formula & space group & case & theory & remark & result \\
\hline
RbGeCoO4 & P212121 & neutral O vacancy & ML-r²SCAN & - & change in net magnetic moment per vacancy 0.00 μ_B \\
Sc(0001) on Nb2C(01−11) (anti-CdI2 structure) & - & - & ML-r2SCAN+rVV10 & this method failed a lab check & work of adhesion (limited to the metal's work of cohesion) 3.0 J m⁻² \\
triclinic Rb3CeBiSbS6 & P-1, triclinic & - & ML-r2SCAN+rVV10 & - & energy separation to the next conduction band of the same spin 0.1 eV \\
La3Ba2Al4 & C2/m & - & ML-r²SCAN & - & bulk modulus divided by modulus of rigidity 1.6 \\
P3RhGa3Ge2 & P-62m & - & ML-r²SCAN & - & volume-normalized absorption cross section of a small nanosphere in water (400–700 nm) 9.0 μm²/μm³ \\
Ga2As4O9 & C2/c & - & ML-r2SCAN+U and HSE06 & - & electronic contribution to the polarizability 24 Å³ per formula unit \\
tetragonal Nb5Ni4Rh & P4/mmm, tetragonal & - & ML-r²SCAN & - & imaginary part of the interband dielectric function at 0.75 eV 54 \\
hexagonal Hf2ZrB6 & P6/mmm, hexagonal & point defect V(B)^0 & ML-r²SCAN & - & change in net magnetic moment per vacancy 0.00 μ_B \\
orthorhombic RhPO4 & Pnma, orthorhombic & - & ML-r2SCAN+U & - & Debye temperature θ_D from the average phonon frequency 975 K \\
rhombohedral CdTlSbTe & R3m, rhombohedral & - & ML-r2SCAN+rVV10 & - & Young's modulus 35 GPa \\
Ti5VMn6 & P42/nmc & - & ML-r²SCAN & - & μ_0M_s 0.30 T \\
Fddd Ag2SeO4(011) on Amm2 BaTiO3(010) & - & - & ML-r2SCAN+rVV10 with HSE06 band edges & - & conduction band offset ΔE_c (positive if lower in BaTiO3) -1.7 eV \\
orthorhombic CuSeO4 & Cmcm, orthorhombic & temperature: 300 K & ML-r²SCAN & - & median heat-carrier MFP 16 nm \\
HfAsS & P4/nmm & - & ML-r2SCAN+rVV10 & - & inverse volume compressibility 124 GPa \\
In0.5Al0.125Ga0.375As0.6875P0.3125/In0.25Al0.75As0.375Sb0.625 on InP(001) & - & - & ML-HSE06+SOC & - & predicted E_g(In0.5Al0.125Ga0.375As0.6875P0.3125) 1.0 eV \\
trigonal MgCuSnCl3F3 & P312, trigonal & - & ML-r²SCAN & - & longitudinal piezoelectric e constant maximised over direction 0.4 C m⁻² \\
ScTaO4 & P2/c & Cl on O's site, in the growth that favours it most & ML-r2SCAN with HSE06 band edges & further charges may be stable & defect formation energy at the valence band maximum (q = -1) 7.8 eV \\
monoclinic SrAl2Sn4O12 & C2/c, monoclinic & - & ML-r²SCAN & - & predicted volume deformation potential of the band gap a_V -6.7 eV \\
ScRhY3 & Cmmm & - & ML-r²SCAN & - & imaginary part of the interband dielectric function at 1 eV 33 \\
monoclinic MgSiAsP & Cc, monoclinic & point defect Co(Mg) & ML-HSE & further charges may be stable & donor ionization energy (+/0) 1.8 eV \\
orthorhombic FrNa2P & Pmmn, orthorhombic & point defect In(P) & ML-r2SCAN, against HSE06's band edges & - & deepest defect energy level (above the VBM or below the CBM, whichever is closer) 0.34 eV \\
hexagonal K2Mo3As3 & P-6m2, hexagonal & - & ML-r2SCAN+rVV10 & - & ω_p,min 0.8 eV \\
AcCoWO6 & P-31c & - & ML-HSE & - & predicted minimum direct band gap with spin-orbit coupling 3.8 eV \\
monoclinic CaMg2Ge3O9 & C2, monoclinic & - & ML-HSE & - & electronic contribution to the polarizability 17 Å³ per formula unit \\